{"formula": "Na(110) [Im-3m]/Mg(0001) [P6_3/mmc] junction", "xc": "ML-r²SCAN+rVV10", "remark": "this method failed a lab check", "work of separation [J/m²]": 0.75}